Approximate values from a learned model.

Crystal & Theory & Remark & n-type Schottky barrier [eV] \\
\hline
Si(001)/Mg$_{2}$Er interface & ML-r2SCAN with HSE06 band edges & this method failed a lab check; 4f levels left out & 0.1 \\
F-terminated diamond(110)/ZrGa$_{2}$ interface & ML-r2SCAN with HSE06 band edges & this method failed a lab check & 0.6 \\
CdS(0001)/RhSn$_{2}$ interface & ML-r2SCAN with HSE06 band edges & this method failed a lab check & 0.2 \\
Si(111)/VPd$_{3}$ interface & ML-r2SCAN with HSE06 band edges & this method failed a lab check & 0.6 \\